{"formula": "La6Ru3Au", "sg": "P21/m", "case": "(100) surface", "xc": "ML-DFT-PBEsol", "surface energy per unit area [J/m^2]": 0.69}